Surrogate-model predictions

GeO$_{2}$ (01$\bar{1}$1) (P3$_{1}$21)/BaSe (100) (Fm$\bar{3}$m) interface
functional: surrogate r²SCAN+rVV10
work of separation: 1.09 J/m²

TiB (210) (Pnma)/GdInO$_{3}$ (10$\bar{1}$0) (P6$_{3}$cm) interface
functional: surrogate r²SCAN+rVV10
remark: this method failed a lab check: work of separation
work of separation: 2.38 J/m²

PdSb$_{2}$ (100) (Pa$\bar{3}$)/InBr (010) (Cmcm) interface
functional: surrogate r²SCAN+rVV10
remark: this method failed a lab check: work of separation
work of separation: 0.41 J/m²

V$_{3}$Sb (100) (Pm$\bar{3}$n)/NaRhO$_{2}$ (10$\bar{1}$4) (R$\bar{3}$m) interface
functional: surrogate r²SCAN+rVV10
remark: this method failed a lab check: work of separation
work of separation: 2.77 J/m²

interface between Y (0001) and B-terminated HfB$_{2}$ (0001)
functional: surrogate r²SCAN+rVV10
remark: this method has passed no lab check, and failed one on pairs that react
work of separation: 5.27 J/m²

TiH$_{2}$ (101) (I4/mmm)/CuGaSe$_{2}$ (101) (I$\bar{4}$2d) interface
functional: surrogate r²SCAN+rVV10
remark: this method failed a lab check: work of separation
work of separation: 1 J/m²

ZrH$_{2}$ (101) (I4/mmm)/Nd$_{2}$O$_{3}$ (01$\bar{1}$1) (P$\bar{3}$m1) interface
functional: surrogate r²SCAN+rVV10
remark: this method failed a lab check: work of separation
work of separation: 1.24 J/m²

Pd (100) (Fm$\bar{3}$m)/ZrGe$_{2}$ (021) (Cmcm) interface
functional: surrogate r²SCAN+rVV10
work of separation: 3.6 J/m²

TaC (100) (Fm$\bar{3}$m)/PtAl (100) (P2$_{1}$3) interface
functional: surrogate r²SCAN+rVV10
work of separation: 1.83 J/m²

MoC (11$\bar{2}$0) (P$\bar{6}$m2)/Cu$_{3}$Al (021) (Pmmn) interface
functional: surrogate r²SCAN+rVV10
work of separation: 3.18 J/m²

PdCoO$_{2}$ (01$\bar{1}$5) (R$\bar{3}$m)/Mg$_{2}$PN$_{3}$ (100) (Cmc2$_{1}$) interface
functional: surrogate r²SCAN+rVV10
remark: this method failed a lab check: work of separation
work of separation: 1.43 J/m²

TbMg (100) (Pm$\bar{3}$m)/Sr$_{2}$ZnN$_{2}$ (001) (I4/mmm) interface
functional: surrogate r²SCAN+rVV10
remark: this method failed a lab check: work of separation
work of separation: 2.2 J/m²